Estimated by a model fitted to DFT

Crystal & Symmetry & System & Theory & Result \\
\hline
α-aluminum oxide & - & defect pair of a substitutional Mg impurity at the Al site and a substitutional Sc impurity at the Al site & ML-HSE06 hybrid DFT & binding energy E$_{b}$ (Mg$_\text{Al}$′ + Sc$_\text{Al}^{×}$ ⇌ (Mg$_\text{Al}$-Sc$_\text{Al}$)′, > 0 is attractive) 0.04 eV \\
α-quartz SiO2 & P3221 & interstitial F next to interstitial Li & ML-estimated HSE06 hybrid DFT & binding energy E$_{b}$ (F$_\text{i}$′ + Li$_\text{i}^{•}$ ⇌ (F$_\text{i}$-Li$_\text{i}$)$^{×}$, > 0 is attractive) 1.49 eV \\
zinc(II) selenide & - & defect pair of a substitutional Ti impurity at the Zn site and Ni in an interstitial position & ML-HSE06 hybrid DFT & binding energy E$_{b}$ (Ti$_\text{Zn}^{•}$ + Ni$_\text{i}^{•}$ ⇌ (Ti$_\text{Zn}$-Ni$_\text{i}$)$^{••}$, > 0 is attractive) 0.08 eV \\
silicon & - & defect pair of a Te substitutional and Be in an interstitial position & ML-HSE06 hybrid DFT & binding energy E$_{b}$ (Te$_\text{Si}^{••}$ + Be$_\text{i}^{×}$ ⇌ (Te$_\text{Si}$-Be$_\text{i}$)$^{••}$, > 0 is attractive) 0.81 eV \\
HfO2 & Pca21 & S on O's site next to interstitial K & estimated HSE06 hybrid DFT & binding energy E$_{b}$ (S$_\text{O}^{••••••}$ + K$_\text{i}^{•}$ ⇌ (S$_\text{O}$-K$_\text{i}$)$^{•••••••}$, > 0 is attractive) -0.86 eV \\
c-boron nitride & - & defect pair of a substitutional Re impurity at the B site and a substitutional Re impurity at the B site & ML-predicted HSE06 hybrid DFT & binding energy E$_{b}$ (Fermi level at the conduction band minimum, > 0 is attractive) 1.86 eV \\
aluminum nitride & - & defect pair of a substitutional Sn impurity at the Al site and Fe in an interstitial position & surrogate HSE06 hybrid DFT & binding energy E$_{b}$ (Sn$_\text{Al}^{•}$ + Fe$_\text{i}^{••}$ ⇌ (Sn$_\text{Al}$-Fe$_\text{i}$)$^{•••}$, > 0 is attractive) -1.26 eV \\
β-silicon nitride & P6$_{3}$/m, hexagonal & defect pair of a substitutional Fe impurity at the Si site and K in an interstitial position & ML-estimated HSE06 hybrid DFT & binding energy E$_{b}$ (Fermi level at the valence band maximum, > 0 is attractive) 0.11 eV \\